ZnS1−xSex (x = 0.5625)–Al0.25Ga0.75As0.9375P0.0625 heterointerface, (001) orientation, at the in-plane lattice constant of InP | ML-HSE06+SOC (remark: this method failed a lab check) | conduction band offset ΔEc (positive if lower in ZnS0.4375Se0.5625) -0.1 eV
AlxGa1−xP (x = 0.75)–Hg0.25Zn0.375Mg0.375S0.0625Se0.9375 heterointerface, (001) orientation, at the in-plane lattice constant of In0.9375Ga0.0625P | ML-HSE06+SOC (remark: this method failed a lab check) | conduction band offset ΔEc (positive if lower in Al0.75Ga0.25P) -0.2 eV